Neural-network predictions for real and hypothetical materials (not simulated directly).

* In0.5625Al0.125Ga0.3125As–InAlAs (In fraction 0.0625) heterointerface (substrate: InP(001)): ML-HSE06 + spin-orbit coupling (remark: this method failed a lab check) electron barrier from the first layer into the second 0.6 eV